Estimates, from a fitted model

For each compound: ML-estimated band gap [electron-volts]; ML-estimated bulk modulus B [GPa]; ML-estimated room-temperature thermal conductivity [W/m·K]
Al0.96Ga0.04P = 2.5 90 33.5
RbEuBr3 = 3.0 18 0.83
Sr2SiTe2S2 (P21/m) = 2.2 37 0.92
Zn0.59Mg0.41In2O4 = 3.3 170 8.8
TiSO = 1.2 90 4.63
Cu3NbS3.67Se0.33 = 2.5 44 3.11
KNb0.67Ta0.33O3 = 3.2 150 5.2
K7Ga2Sn3Cl25 = 3.8 13 0.71
K2MnSn3O8 = 2.6 90 3.13
K2Te0.85S0.15I6 = 1.4 14 0.437
Zn0.2In1.8O3 = 3.5 170 7.4
Cd0.16Hg0.84Se = 0.55 54 0.76
VBa2BiS6 = 1.3 35 0.494
HgSb2O4 = 2.7 36 1.41
LiIn0.25Ga0.75Se2 = 2.9 40 2.99
Al1.9Fe0.1O3 = 4.7 230 13.8
Mg4Sb3 = 0.73 38 1.61
TeF2 = 3.1 26 1.89
GeO0.5Se0.5 = 1.6 30 1.92
LaGaN2 = 2.8 140 5.8
Ba3Pb4SBr12 = 3.1 22 0.283
Cu2CdGe0.53Sn0.47Se4 = 1.1 61 1.81
Eu4Cl5.94F0.06O = 2.9 44 1.15
Li3EuHfSiO7 = 3.7 110 3.34